# Output of a DFT surrogate for materials that may not exist (not calculations)

formula; symmetry; functional; remark; result
amorphous Zr15.9Hf15.5La6.4O41.7N20.5; -; ML-r2SCAN meta-GGA; a learned potential made the glass; static dielectric constant 25
VMgB2AsO5; P1, #1; ML-r2SCAN meta-GGA; -; bulk modulus 102 GPa
S2O11P2; Pnma, #62; ML-r2SCAN meta-GGA; -; shear modulus 15 GPa
HfPt3 on BP(001); -; ML-r2SCAN meta-GGA; -; interface energy 1.5 J/m²